{"compound": "Sr14Sb3P12", "space_group": "R3", "method": "ML-r2SCAN+rVV10", "bulk modulus [GPa]": 45.1}
{"compound": "amorphous Si78Y22 oxide", "method": "ML-DFT-r2SCAN", "remark": "a learned potential made the glass", "static dielectric constant": 6.32}